ML-r²SCAN+rVV10 gives a film of Au (111) on Cu₂SiSe₃ (010) (remark: this method failed a lab check) a work of separation W_sep of 1.11 J/m².
ML-hybrid DFT (HSE06) predicts that F on Se's site in Sc2PoSe2 (P-43m) (remark: further charges may be stable) has a trap level Et − Ev (+/0) of 1.44 eV.
ML-hybrid DFT (HSE06) predicts that Hf5CN4 (I4/m) has an estimated energy band gap of 0.00 eV.
ML-r²SCAN+rVV10 gives the GeSb₂Te(0001) surface (#160) a surface energy γ of 0.25 J/m².
an ML model of a learned potential predicts that glassy Y₀.₄₃Si₀.₃Ta₀.₂₇O₁.₁₆₉N₀.₅₀₁ has a ρ of 5.58 g/cm³.
ML-DFT (r2SCAN) predicts that Zr in hcp Co at 500 K has a free energy of grain boundary segregation of -0.91 eV.
ML-r²SCAN+rVV10 predicts that glassy (Ta₂O₅)₀.₇(In₂O₃)₀.₃ (remark: a learned potential made the glass) has a per-atom formation energy of -2.76 eV per atom.
ML-r²SCAN+rVV10 predicts that Mg₃In₄Te₁₀Se₃ (#26) (at T = 300 K) has a lattice thermal conductivity κ_pure of isotopically pure material of 1.36 W m-1 K-1.
ML-r²SCAN+rVV10 gives glassy Hf₀.₆La₀.₂₇Si₀.₁₃O₁.₀₅₂N₀.₅₄₂ (remark: a learned potential made the glass) a ρ of 7.95 g/cm³.
ML-r²SCAN+rVV10 with HSE06 band edges predicts that a Rh (110) contact to PbI₂ monolayer (remark: this method failed a lab check) has an Ec − EF at the interface of 0.86 eV.
ML-r²SCAN+rVV10 gives F-43m ScPtSb(100) on Fm-3m RbBr(110) (remark: this method failed a lab check) a work of separation W_sep of 0.59 J/m².
ML-DFT (r2SCAN) predicts that the (102) surface of BaCa2O3 (Fddd) has a surface energy γ of 0.54 J/m².
ML-DFT (r2SCAN) gives Ti4AlB5 (Pmma) a ħω_p of 2.88 eV.
ML-hybrid DFT (HSE06) gives the Pb₂Hf₄O₉F₂(2-1-11) surface (#143) (from the bulk band edges) an ionization potential (IP) of 6.90 eV.
ML-RPBE predicts that the La₄Bi₄Sb₇P(111) surface (#123) has an OH adsorption energy (RPBE) of -0.69 eV.
ML-HSE06 + spin-orbit coupling gives In0.125Al0.875As/In0.4375Al0.375Ga0.1875As0.5P0.5 on InP(001) (remark: this method failed a lab check) a valence band step from In₀.₄₃₇₅Al₀.₃₇₅Ga₀.₁₈₇₅As₀.₅P₀.₅ to In₀.₁₂₅Al₀.₈₇₅As of -0.04 eV.
ML-r²SCAN+rVV10 predicts that Na₂HgSiTe₄ (#5) has an effective mass of electrons of 0.41 m_e.
ML-r²SCAN+rVV10 gives glassy Ta₇Si₄As₁₉Se₇₀ (at.%) (remark: a learned potential made the glass) an elastic modulus (E) of 15.7 GPa.
ML-DFT (r2SCAN) predicts that SnCoGa (P-3m1) has a heat of formation of 0.01 eV per atom.
ML-r²SCAN+D4 predicts that Pr2Hf3Nb3Hg8 (P4/mmm) has a rigidity modulus of 37.4 GPa.
ML-r²SCAN+rVV10 gives Sc₃PS₃ (#221) a rigidity modulus of 66 GPa.
ML-hybrid DFT (HSE06) predicts that glassy (SiO₂)₀.₇₅(Al₂O₃)₀.₁₉₄(La₂O₃)₀.₀₅₆ (remark: a learned potential made the glass) has an estimated bandgap with tail states of 5.67 eV.
ML-r²SCAN+rVV10 gives HS₂IO₈ (#14) an effective mass of a hole (m*h) of 6.2 m_e.
ML-r²SCAN+rVV10 gives Sn₈PPb₂Se₇S₂ (#127) a heat of formation of -0.41 eV per atom.
ML-DFT (r2SCAN) predicts that melt-quenched amorphous Zr₅₂Pt₄₁Ti₇ (at.%) (remark: a learned potential made the glass) has a per-atom formation energy of -0.83 eV per atom.
ML-r²SCAN+rVV10 gives ZrSnO₃ (#148) (temperature: 300) a κL (avg., isotopically pure, 300 K, r2SCAN-BTE) of 10.3 W m-1 K-1.
ML-r²SCAN+rVV10 gives PbHf₂Ge₂Se₈ (#9) a static dielectric constant κ of 21.5.
ML-DFT (r2SCAN) gives a neutral Ti vacancy (V_Ti) in ZrTi₂N₃ (#12) (Ti-rich) a formation energy of 2.67 eV.
ML-r²SCAN with HSE06's shift predicts that glassy Al₀.₆₉Y₀.₃₁O₀.₄₆₂N₀.₆₉₂ (remark: a learned potential made the glass; this method failed a lab check) has an estimated Tauc-plot optical bandgap of 3.83 eV.
ML-DFT (r2SCAN) gives Nd₂WO₆ (#136) (remark: without LO-TO splitting) a maximum zone-center phonon frequency (no LO-TO splitting) of 836 cm^-1.
ML-DFT (r2SCAN) gives Zr₈FeNi₃ (#123) a ħω_p of 3.63 eV.
ML-r²SCAN+rVV10 predicts that Ag₂CdSnSe₄ (#31) (remark: without LO-TO splitting) has a maximum zone-center phonon frequency (no LO-TO splitting) of 233 cm^-1.